| crystal | symmetry | case | theory | remark | result |
|---|---|---|---|---|---|
| a-Al2O3–SiO2–BaO (61.3 mol% Al2O3, 29 mol% SiO2, 9.7 mol% BaO) | - | - | ML-r²SCAN with HSE06's shift | a learned potential made the glass; this method failed a lab check | estimated Tauc gap energy E_T 5.90 eV |
| tetragonal ordered HgTe0.5Se0.5 | I-42d | - | ML-HSEsol | - | ε_s 21.4 |
| monoclinic Y2RhAl | P2_1/m | - | ML-r2SCAN | - | enthalpy of formation -0.68 eV atom⁻¹ |
| C19H12O2S2 | C2/c | - | ML-HSE06 | - | ε_s 4.12 |
| hexagonal SrLiSb | P6_3/mmc | Li and Sb on each other's sites, charge: 0 | ML-r²SCAN+rVV10 | - | E_f (close antisite pair) 4.13 eV |
| Si3N4 (0001) (α-silicon nitride structure)–Pb (111) interface | - | - | ML-r²SCAN+rVV10 with HSE06 band edges | - | n-type barrier height 3.95 eV |
| hexagonal BaHfTe2 | P6_3/mmc | - | ML-r2SCAN | - | plasma frequency ω_p 2.01 eV |
| orthorhombic KCuS | Pnma | C substitutional on S | ML-HSE06 | further charges may be stable | acceptor ionization energy (-1/0) 2.28 eV |